* SrGaAsO (space group #186): ML-DFT-r2SCAN static dielectric constant 12.2
* PbAsF$_7$ (space group #2): ML-r2SCAN and r2SCAN+rVV10 static dielectric constant 16.0
* NaSb(BO$_3$)$_2$ (space group #148): ML-r2SCANh static dielectric constant 6.6
* perovskite TbScO$_3$: ML-DFT-HSE06 static dielectric constant 25.4
* Ag$_2$BiInS$_4$ (silver bismuth indium sulfide) (space group #31): ML-r2SCAN and r2SCAN+rVV10 static dielectric constant 13.3
* Fe$_2$OF$_3$ (space group #63): ML-r2SCAN+U and HSE06 static dielectric constant 10.1
* CaThV$_2$O$_8$ (calcium thorium vanadium oxide) (space group #4): ML-r2SCANh static dielectric constant 13.3
* Sn(NH$_2$)$_2$F$_2$ (space group #12): ML-r2SCAN and r2SCAN+rVV10 static dielectric constant 5.90
* CoReF$_6$ (cobalt rhenium fluoride) (space group #148): ML-r2SCAN and HSE06 static dielectric constant 4.87
* BiAgSe$_2$ (bismuth silver selenide) (space group #19): ML-DFT-r2SCAN static dielectric constant 36.6
* Li$_2$MnSiO$_4$ (space group #7): ML-r2SCAN+U, with HSE06's ε∞ static dielectric constant 6.28
* CaTa$_2$SiAs$_3$S$_{16}$ (space group #18): ML-r2SCAN and r2SCAN+rVV10 static dielectric constant 7.3
* Sr$_8$Mg$_3$Al$_3$Cr$_3$O$_{23}$ (space group #46): ML-r2SCAN+U and HSE06 static dielectric constant 22.0
* FeLa$_2$O$_4$ (iron lanthanum oxide) (space group #122): ML-r2SCAN+U, with HSE06's ε∞ static dielectric constant 30.0
* Ba$_{24}$Bi$_{15}$NbO$_{64}$ (barium bismuth niobium oxide) (space group #160): ML-DFT-r2SCAN static dielectric constant 17.9
* C14H14N4O3 (space group P-1): ML-DFT-r2SCAN static dielectric constant 4.26